# Neural-network predictions for real and hypothetical materials

At the ML-r²SCAN level, AlZrO2 in R-3m shows a formation energy from the elements of -2.70 eV per atom.

At the ML-r²SCAN level, LiTlUS3 in Cmcm (remark: without LO-TO splitting) shows a highest Γ-point phonon frequency of 381 cm⁻¹.

According to ML-r²SCAN, a CsNdIr4Ga4(001) slab in P4mm has a surface energy γ of 0.13 J/m2.

According to ML-r2SCAN+U, ZnMnMoO6 in P-31c has an electron effective mass m* of 2.26 m0.

At the ML-r²SCAN level, amorphous Fe37Hf8B55 (at.%) (remark: a learned potential made the glass; the modulus is about 15% above a fully relaxed glass's) shows a Young modulus of 235 GPa.

At the ML-r²SCAN level, LaMnFeO4 in Pnma shows a predicted energy band gap of 0.85 eV.

At the ML-r2SCAN+rVV10 level, amorphous ZrO2–HfO2–SiO2 (49 mol% ZrO2, 40 mol% HfO2, 11 mol% SiO2) (remark: a learned potential made the glass) shows a volumetric mass density of 6.74 g/cm³.

At the ML model of a learned potential level, amorphous Y0.53Si0.47O0.92N0.54 shows a volumetric mass density of 4.23 g/cm³.

According to ML-r2SCAN+U and HSE06, LuCrO3 in R-3c has a static relative permittivity of 21.6.

At the ML-r2SCAN+rVV10 level, BaLaTe2F in P4/nmm shows a predicted energy band gap of 0.47 eV.

At the ML-r2SCAN+rVV10 level, tetragonal PbTiO3(210)/Cu3NbSe4(100) (remark: this method failed a lab check) shows an interface separation energy of 0.95 J/m2.

According to ML-r²SCAN, NbFePd3Rh3 in P4/mmm has a formation energy from the elements of -0.29 eV per atom.